formula, space group, method, plasma energy ħω_p [eV]
monoclinic Ca₈In₄Ir₇Rh, C2/c, ML-r²SCAN, 2.25
tetragonal FeRh₅Pt₂, I4/mmm, ML-r²SCAN, 5.10